- non-crystalline 70.1SiO2-25.3La2O3-4.5Sc2O3 (mol%): ML-r2SCAN (remark: a learned potential made the glass) estimated bandgap with tail states 4.6 eV
- non-crystalline 77.9SiO2-16.8TiO2-5.3Y2O3 (mol%): ML-HSE06 (remark: a learned potential made the glass) estimated bandgap with tail states 4.8 eV
- non-crystalline Ge7Sb24Se65S4: ML-HSE06 (remark: a learned potential made the glass) estimated Eg (without band tails) 1.7 eV
- non-crystalline 46.9MgO-28.1SrO-20.8GeO2-4.2Ta2O5 (mol%): ML-r2SCAN (remark: a learned potential made the glass) estimated bandgap with tail states 3.8 eV
- amorphous Al64As17Mg16Zr3 oxide: ML-r2SCAN (remark: a learned potential made the glass) estimated bandgap with tail states 3.8 eV
- amorphous Sb oxynitride with 22% N: ML-HSE06 (remark: a learned potential made the glass) estimated bandgap with tail states 2.7 eV
- amorphous Ge18Ga16As10Se24Te32: ML-HSE06 (remark: a learned potential made the glass) estimated Eg (without band tails) 1.6 eV
- non-crystalline Ge25Se67S8: ML-HSE06 (remark: a learned potential made the glass) estimated Eg (without band tails) 2.5 eV
- amorphous Ge19As18Se40S23: ML-r2SCAN+D3 (remark: a learned potential made the glass) estimated Eg (without band tails) 1.9 eV
- a-Mg0.39Ti0.31Si0.19Al0.11O0.78N0.52: ML-r2SCAN (remark: a learned potential made the glass) estimated bandgap with tail states 2.3 eV
- non-crystalline 67.5SiO2-20.5La2O3-11.9Sc2O3 (mol%): ML-r2SCAN (remark: a learned potential made the glass) estimated bandgap with tail states 4.5 eV
- amorphous Si92Ti8 oxynitride with 19% N: ML-r2SCAN (remark: a learned potential made the glass) estimated bandgap with tail states 2.3 eV